To the reader: each result here is what a machine-learned model estimates the named functional would give, not a calculation or measurement. Some random noise has been added.

The table lists the ML-predicted DFT-r2SCAN segregation energy (dopant energy at the best interface site minus that inside the semiconductor) for the Ta interstitial at the boundary between SiGe(100) and a film of amorphous Ti0.6Zn0.4O1.6 (remark: an idealized interface; a learned potential made the glass) as -2.5 eV.
For the pairing energy for neutral pair from neutral constituents (positive = bound) of Ru in an interstitial position complexed with La on the Sc site in cubic Sc2O3, ML-predicted DFT-HSE06 yields about 0.3 eV.
If you need the relaxed work of separation (impurity left on the energetically preferred surface) for the Ag(111)-on-W2C(111) interface carrying 0.92 ML of Cl (remark: this method has passed no lab check, and failed one on pairs that react), ML-predicted r2SCAN+rVV10 gives about 1.4 J m-2.
For a system consisting of a nearest-neighbor Fe_i–P_O pair in bromellite (BeO), the ML-predicted DFT-HSE06 binding energy (positive if they attract) (between neutral defects) is 6.3 eV.
